Rough figures, taken from calculations and perturbed at random

According to approximate DFT-HSE06, C incorporated on the Al sublattice complexed with Ti incorporated on the Al sublattice (CAl–TiAl) in sapphire (Al$_{2}$O$_{3}$) (remark: C_Al–Ti_Al(0) has rearranged away from the named sites) has a transition level above valence band (+2/0) of 4 eV.

According to approximate DFT-HSE06, F on O's site next to N on O's site in cubic Y2O3 [Ia-3] has a transition level above valence band (+1/0) of 2.68 eV.

According to approximate DFT-HSE06, O on N's site next to a vacancy of N in beta-Si3N4 [P63/m] (remark: O_N–v_N(-2) has rearranged away from the named sites; the host may rearrange around O_N–v_N(-3)) has a transition level above valence band (-2/-3) of 5.6 eV.

At the approximate DFT-HSE06 level, Be on B's site next to a vacancy of B in h-BN [P63/mmc] (remark: Be_B–v_B(-3) may not be converged; Be_B–v_B(-4) may not be converged; Be_B–v_B can rearrange into a lower defect) shows a transition level above valence band (-3/-4) of 4.39 eV.

At the approximate DFT-HSE06 level, C incorporated on the S sublattice complexed with C incorporated on the S sublattice (CS–CS) in 2H-WS$_{2}$ [P6$_{3}$/mmc] shows a transition level above valence band (0/-1) of 0.84 eV.

At the approximate DFT-HSE06 level, Sn at a substitutional site complexed with a monovacancy (SnC–VC) in cubic diamond (C) shows a transition level above valence band (+2/+1) of 0.17 eV.

At the approximate DFT-HSE06 level, Re on W's site in 2H-WSe2 [P63/mmc] (remark: the donor level of Re_W is probably too deep) shows a transition level above valence band (+1/0) of 1.31 eV.

At the approximate DFT-HSE06 level, C on Si's site next to interstitial O in α-quartz SiO2 [P3221] shows a transition level above valence band (+1/0) of 1.89 eV.

According to approximate DFT-HSE06, Ga on Hf's site next to Mg on Hf's site in HfZrO4 [Pc] (an ordered alloy) (remark: the host may rearrange around Ga_Hf–Mg_Hf(0); the host may rearrange around Ga_Hf–Mg_Hf(-1)) has a transition level above valence band (0/-1) of 1.21 eV.

At the approximate DFT-HSE06 level, Ga incorporated on the Al sublattice complexed with Li incorporated on the Al sublattice (GaAl–LiAl) in AlN shows a transition level above valence band (+1/0) of 0.31 eV.

At the approximate DFT-HSE06 level, N incorporated on the P sublattice complexed with a vacant In site (NP–VIn) in InP (remark: N_P–v_In can rearrange into a lower defect) shows a transition level above valence band (-2/-3) of 1.02 eV.

At the approximate DFT-HSE06 level, a vacant Si site complexed with the O interstitial (Va$_{Si}$–O$_{i}$) in 4H-SiC (remark: v_Si–O_i(0) can rearrange into a lower defect; v_Si–O_i can rearrange into a lower defect) shows a transition level above valence band (+1/0) of 1.34 eV.

At the approximate DFT-HSE06 level, In incorporated on the Sn sublattice complexed with a vacant O site (InSn–VO) in alpha-SnO shows a transition level above valence band (+1/-1) of 0.56 eV.

According to approximate DFT-HSE06, Li incorporated on the Ga sublattice complexed with Mg incorporated on the Ga sublattice (LiGa–MgGa) in GaN has a transition level above valence band (-1/-2) of 1 eV.

According to approximate DFT-HSE06, C incorporated on the O sublattice complexed with Zr incorporated on the Ga sublattice (CO–ZrGa) in β-Ga$_{2}$O$_{3}$ (remark: C_O–Zr_Ga(+5) has rearranged away from the named sites; C_O–Zr_Ga(+5) may not be converged; C_O–Zr_Ga(+4) has rearranged away from the named sites; C_O–Zr_Ga(+4) may not be converged) has a transition level above valence band (+5/+4) of 2.11 eV.

According to approximate DFT-HSE06, the O self-interstitial (O$_{i}$) in hexagonal La$_{2}$O$_{3}$ has a transition level above valence band (0/-2) of 2.04 eV.